Values estimated by a neural network for materials that may not exist.

1. MnAg4Zn (space group P-3m1), (10-12) surface: ML-r2SCAN electron work function 4.30 eV
2. Pm-3m BaSnO3(100) on I-42d CuPN2(110): ML-r2SCAN+rVV10 with HSE06 band edges valence band step from the substrate to the film -1.84 eV
3. InHf$_6$N$_3$ (space group P2$_1$/m): ML-PBEsol G 80 GPa
4. SrPd4Al (space group P4/mmm), (110) surface: ML-r2SCAN electron work function 3.62 eV
5. stack of two NbFeSe$_3$ monolayers: ML-r2SCAN+rVV10 (remark: this method failed a lab check) work of separation 0.325 J m-2
6. LaZn4 on AlSb(110): ML-r2SCAN γ$_{int}$ 0.19 J m-2
7. Pt2FeB2 (space group P4/mbm): ML-r2SCAN G 72 GPa
8. Fe$_4$Si$_4$Bi$_3$ (space group P-1): ML-r2SCAN+rVV10 plasma energy ħω_p 2.05 eV
9. Fr2LiAmH6 (space group P-1): ML-r2SCAN+rVV10 hole effective mass 7.2 m_e
10. Ca$_3$YSi$_4$ (space group Pmm2): ML-r2SCAN estimated E$_g$ 0.00 eV
11. Ba$_4$GdSbO$_8$ (space group Cmmm): ML-HSE06 estimated E$_g$ 4.50 eV
12. rhodium(111) on Zr-terminated calcium zirconate (010): ML-r2SCAN+rVV10 (remark: this method failed a lab check) work of separation 1.70 J m-2
13. YNi$_6$P$_4$ (11-20) (space group P-6m2): ML-r2SCAN adsorption energy E$_{ads}$ of O at the r2SCAN level -0.86 eV
14. MgSnAsP (space group I2$_1$2$_1$2$_1$), Sn-site Al, in the growth limit that most favours this defect: ML-r2SCAN+rVV10 with HSE06 band edges (remark: further charges may be stable) midgap formation energy 0.66 eV
15. Mn2AlBiPd3Au (space group P4/mmm): ML-r2SCAN plasma energy ħω_p 5.04 eV
16. GeS (space group Pnma): ML-DD-r2SCANH with spin-orbit coupling estimated E$_g$ 1.73 eV
17. Ga$_5$Co$_3$Ni$_2$Sn (100) (space group P4/mmm): ML-r2SCAN surface energy per unit area 1.23 J m-2
18. Tl in the Au matrix (T = 650 K): ML-r2SCAN free energy of grain boundary segregation -0.38 eV
19. Ta$_2$Ni contact on β-Ga$_2$O$_3$(001): ML-r2SCAN γ$_{int}$ -0.70 J m-2
20. Li$_2$ScH$_2$IO$_2$ (100) (space group Pnma), from the bulk band edges: ML-r2SCAN+U E$_{vac}$ − E$_{VBM}$ 5.72 eV
21. LaRh3 on Ga2AsP(001): ML-r2SCAN with HSE06 band edges (remark: this method failed a lab check) Φ$_{Bn}$ 1.00 eV
22. Na14Cd2O9 (space group P-3), K on O's site: ML-HSE06 (remark: further charges may be stable) donor level (0/+) above E$_v$ 2.61 eV
23. ordered Mg$_3$BiSb$_{0.6}$P$_{0.4}$ (space group P-1): ML-r2SCAN+rVV10 Tr(κ$_L$)/3 of the isotopically pure material at 300 K (BTE, r2SCAN functional) 0.84 W m-1 K-1
24. Ta$_4$Al$_3$ (space group P-1): ML-r2SCAN ΔH$_f$ -0.24 eV/atom
25. Ce(OH)$_2$Br (space group P2$_1$/m): ML-r2SCAN+U estimated E$_g$ 1.80 eV
26. La$_3$In$_4$Si$_6$ (space group P-3m1): ML-r2SCAN bulk elastic modulus 67 GPa
27. Y10Mn5Ga2N11 (space group R-3m): ML-PBEsol bulk elastic modulus 159 GPa
28. Ru$_3$N (110) (space group Pnma): ML-r2SCAN electron work function 4.77 eV
29. LaAgSn (space group P6$_3$mc): ML-r2SCAN ΔH$_f$ -0.74 eV/atom
30. Cu$_3$ZnS$_4$ (310) (space group P-43m): ML-r2SCAN electron work function 5.75 eV
31. Fr$_2$AlTe$_3$O$_{12}$ (space group R-3m): ML-r2SCAN plasma energy ħω_p 1.05 eV
32. Mg$_8$Hg$_3$RuS$_{12}$ (space group Pca2$_1$): ML-r2SCAN+rVV10 CBM effective mass 0.41 m_e